Surrogate-model predictions for materials that may not exist.

With ML-r2SCAN meta-GGA, we obtain for trigonal Bi2 Mo1 Pd1 in P-3m1, trigonal a solar absorptance α_s (opaque) of 36.5 %.